Approximate values from a learned model for materials that may not exist:

[ML-r2SCAN with HSE06 band edges] c-BN(001) with a LaB6 overlayer (remark: this method failed a lab check): Schottky barrier to the conduction band = 2.73 eV
[ML-r2SCAN with HSE06 band edges] TiSi on 6H-SiC(000-1) (remark: this method failed a lab check): Schottky barrier to the conduction band = 0.94 eV
[ML-r2SCAN with HSE06 band edges] ZnO(000-1) with a NbH2 overlayer (remark: this method failed a lab check): Schottky barrier to the conduction band = 0.26 eV
[ML-r2SCAN with HSE06 band edges] α-Ga2O3(11-20) with a Cr3Si overlayer (remark: this method failed a lab check): Schottky barrier to the conduction band = 0.40 eV
[ML-r2SCAN with HSE06 band edges] Si(100) with a CrSi overlayer, with H segregation (remark: this method failed a lab check): Schottky barrier to the conduction band = 0.59 eV
[ML-r2SCAN with HSE06 band edges] 6H-SiC(000-1) with an YGa2 overlayer (remark: this method failed a lab check): Schottky barrier to the conduction band = 1.78 eV
[ML-r2SCAN with HSE06 band edges] Au3Zn on InAs(110) (remark: this method failed a lab check): Schottky barrier to the conduction band = -0.29 eV
[ML-r2SCAN with HSE06 band edges] Hf5Si3 on AlN(0001) (remark: this method failed a lab check): Schottky barrier to the conduction band = 2.03 eV
[ML-r2SCAN with HSE06 band edges] GaAs(110) with a RhSb overlayer (remark: this method failed a lab check): Schottky barrier to the conduction band = 0.73 eV
[ML-r2SCAN with HSE06 band edges] BP(001) with a PdH overlayer (remark: this method failed a lab check): Schottky barrier to the conduction band = 1.19 eV
[ML-r2SCAN with HSE06 band edges] diamond(100) with a TaRu overlayer (remark: this method failed a lab check): Schottky barrier to the conduction band = 4.16 eV
[ML-r2SCAN with HSE06 band edges] AlGaAs2(001) with a MgIn overlayer (remark: this method failed a lab check): Schottky barrier to the conduction band = 0.81 eV
[ML-r2SCAN with HSE06 band edges] VB on Si(001), with segregated Sb (remark: this method failed a lab check): Schottky barrier to the conduction band = 0.41 eV
[ML-r2SCAN with HSE06 band edges] YSn3 on 6H-SiC(000-1) (remark: this method failed a lab check): Schottky barrier to the conduction band = 2.10 eV
[ML-r2SCAN with HSE06 band edges] 3C-SiC(110) with a CaPb3 overlayer (remark: this method failed a lab check): Schottky barrier to the conduction band = 0.65 eV
[ML-r2SCAN with HSE06 band edges] AlN(0001) with a Hf2Pd overlayer (remark: this method failed a lab check): Schottky barrier to the conduction band = 2.88 eV
[ML-r2SCAN with HSE06 band edges] Ge(100) with an ErGa3 overlayer (remark: this method failed a lab check; 4f levels left out): Schottky barrier to the conduction band = 0.30 eV
[ML-r2SCAN with HSE06 band edges] diamond(110) with a ZrNi3 overlayer (remark: this method failed a lab check): Schottky barrier to the conduction band = 4.32 eV
[ML-r2SCAN with HSE06 band edges] Si(111) with a MoNi4 overlayer (remark: this method failed a lab check): Schottky barrier to the conduction band = 0.56 eV
[ML-r2SCAN with HSE06 band edges] 3C-SiC(110) with a PtTe2 overlayer (remark: this method failed a lab check): Schottky barrier to the conduction band = 0.50 eV
[ML-r2SCAN with HSE06 band edges] 3C-SiC(110) with a Ti2AlC overlayer (remark: this method failed a lab check): Schottky barrier to the conduction band = 0.44 eV
[ML-r2SCAN with HSE06 band edges] 3C-SiC(110) with a Pt3Zn overlayer (remark: this method failed a lab check): Schottky barrier to the conduction band = 0.67 eV
[ML-r2SCAN with HSE06 band edges] ZnO(0001) with a ZrIr3 overlayer (remark: this method failed a lab check): Schottky barrier to the conduction band = -0.66 eV
[ML-r2SCAN with HSE06 band edges] α-Ga2O3(11-20) with a ScRe2 overlayer (remark: this method failed a lab check): Schottky barrier to the conduction band = 0.50 eV